# Surrogate-model predictions for real and hypothetical materials (not simulated directly)

formula, symmetry, case, theory, remark, transition level above valence band (0/-1) [eV]
TiBa2Si2O8, #100, substitutional K on the Ba site, ML-hybrid DFT (HSE06), further charges may be stable, 0.8
TcSeS, #160, vacant S site, ML-DD-RSH-CAM, further charges may be stable, 0.7
AlAs, P63mc, Ti on Al's site, ML-r²SCAN with HSE06 band edges, further charges may be stable, 1.8
MgWO4, P2/c, N on O's site, ML-hybrid DFT (HSE06), further charges may be stable, 2.2
In7ScSb3N5, #31, substitutional Er on the In site, ML-r²SCAN with HSE06 band edges, further charges may be stable; 4f levels left out, 0.9
BaZrC3O9, P-6c2, C vacancy, ML-hybrid DFT (HSE06), further charges may be stable, 2.8
MgTe2, #205, substitutional O on the Te site, ML-hybrid DFT (HSE06), further charges may be stable, 0.5